Estimated by a model fitted to DFT

ML-estimated r2SCAN run on HfSiO4 (I41/amd), Ar in interstitial configuration [0], zircon-type finished: long-range migration barrier = 0.15 eV
ML-r2SCAN run on orthorhombic Si2N2O, C_N–V_N pair with charge +2 finished: hopping barrier for long-range diffusion = 3.98 eV
estimated r2SCAN run on zinc-blende ZnSe, Hf on interstitial sites with charge +1 finished: activation energy for migration = 1.53 eV
estimated r2SCAN run on TiO2 (P42/mnm), interstitial Ta diffusion, rutile, charge +3 finished: kinetic barrier to long-range diffusion = 1.67 eV
surrogate r2SCAN run on HfO2 (P21/c), Te_O-V_O pair, q = +2, monoclinic finished: migration barrier = 3 eV
ML-predicted r2SCAN run on YF3 (Pnma), Pt migration by the interstitial mechanism, orthorhombic, charge 0 finished: long-range migration barrier = 1.16 eV
ML-estimated r2SCAN run on silicon, +1 state of vacancy-assisted Na on Si sites (with V_Si) finished: activation energy for migration = 2.01 eV
ML-estimated r2SCAN run on rutile germanium dioxide, diffusion of interstitial vanadium, charge state +3 finished: migration barrier = 1.09 eV
ML-estimated HSE06 run on zinc-blende AlAs, +2 state of the Zr interstitial finished: migration barrier = 1.86 eV
estimated r2SCAN run on Cu2O (Pn-3m), migration of interstitial silver, cuprite, charge +2 finished: migration enthalpy = 0.54 eV
ML-predicted HSE06 run on Ga2O3 (C2/m), C migration by the interstitial mechanism, β-phase, charge +2 finished: diffusion barrier = 1.39 eV
estimated r2SCAN run on ZrSiO4 (I41/amd), interstitial Fe atoms in the +2 charge state, zircon-type finished: hopping barrier for long-range diffusion = 0.55 eV